Approximate values from a learned model for known or invented materials.

the Si$_3$Ge–Tm$_{0.9}$Ga$_{0.1}$O$_{1.5}$ interface was studied in ML-r2SCAN with hybrid band edges (remark: a learned potential made the glass; this method failed a lab check; 4f levels left out), where its electron barrier equals 1.8 eV.
Within ML-r2SCAN with hybrid band edges, the InAlAs$_2$–GeO$_2$ interface (remark: a learned potential made the glass; this method failed a lab check) is found to have an electron barrier of 0.7 eV.
the 3C-SiC–Y$_2$O$_3$ interface was studied in ML-r2SCAN with hybrid band edges (remark: a learned potential made the glass; this method failed a lab check), where its electron barrier equals 2.6 eV.
Within ML-r2SCAN with hybrid band edges, the 4H-SiC–Mg$_{0.7}$Tm$_{0.3}$O$_{1.15}$ interface (remark: a learned potential made the glass; this method failed a lab check; 4f levels left out) is found to have an electron barrier of -0.1 eV.
Within ML-r2SCAN with hybrid band edges, the AlGaAs$_2$–Zr$_{0.9}$Hf$_{0.1}$O$_{1.71}$P$_{0.19}$ interface (remark: a learned potential made the glass; this method failed a lab check) is found to have an electron barrier of 0.9 eV.
Within ML-r2SCAN with hybrid band edges, the 1L MoS$_2$–Pr$_{0.9}$Ti$_{0.1}$O$_{1.55}$ interface (remark: a learned potential made the glass; this method failed a lab check; 4f levels left out) is found to have an electron barrier of 3.6 eV.
Within ML-r2SCAN with hybrid band edges, the InP–Hf$_{0.8}$Dy$_{0.2}$O$_{1.9}$ interface (remark: a learned potential made the glass; this method failed a lab check; 4f levels left out) is found to have an electron barrier of 2.6 eV.
Within ML-r2SCAN with hybrid band edges, the 1L WS$_2$–AlBO$_3$ interface (remark: a learned potential made the glass; this method failed a lab check) is found to have an electron barrier of 2.4 eV.
the 1L WSe$_2$–Sc$_2$Ge$_2$O$_7$ interface was studied in ML-r2SCAN with hybrid band edges (remark: a learned potential made the glass; this method failed a lab check), where its electron barrier equals 0.8 eV.
Within ML-r2SCAN with hybrid band edges, the 4H-SiC–Y$_{0.8}$Tm$_{0.2}$O$_{1.5}$ interface (remark: a learned potential made the glass; this method failed a lab check; 4f levels left out) is found to have an electron barrier of -0.1 eV.
amorphous Si0.6La0.4O1.8 on InP was studied in ML-r2SCAN with hybrid band edges (remark: a learned potential made the glass; this method failed a lab check), where its electron barrier equals 3.6 eV.
Within ML-r2SCAN with hybrid band edges, amorphous P0.7Y0.3O2.2 on GaN (remark: a learned potential made the glass; this method failed a lab check) is found to have an electron barrier of 4.2 eV.